Machine-learning estimates for possibly hypothetical materials:

With ML-r²SCAN with HSE06 band edges, we obtain for Se replacing P (Se_P) in Ag₃Sn₂Ge₃P₆ (space group I4̄3m) (in the growth that favours it most) (remark: further charges may be stable) a defect formation energy at mid-gap of 1.22 eV.

Calculations on a vacancy on the P sublattice (V_P) in Zn₂SnSiP₄ (space group I4̄) with ML-DD-RSH-CAM (remark: further charges may be stable) yield a (+/0) donor level above the valence band of 0.95 eV.

With ML-RPBE, we obtain for the (110) surface of LaAu4Si2 (space group Cmmm) a chlorine adsorption energy calculated with the RPBE functional of -1.36 eV.

Calculations on Sc₁₅Ag₂TeAs₆Pb₆ (space group Cmce) with ML-r²SCAN yield a shear modulus μ of 39.9 GPa.